1. Ca2Hf3O8 (C2/m), Pm on Ca's site: ML-HSE06 (remark: further charges may be stable; 4f levels left out) charge-state transition level (+/0) referenced to the VBM 5.45 eV
2. monoclinic Li2VNb4O8 (P2/m, no. 10), (001) facet: ML-r2SCAN VBM depth below vacuum 2.11 eV
3. rhombohedral potassium vanadium trioxide (R-3, no. 148): ML-HSE06 estimated E_g 4.04 eV
4. orthorhombic K3LuAs2 (Ibam, no. 72): an ML model of an optimally tuned hybrid with spin-orbit coupling estimated E_g 2.07 eV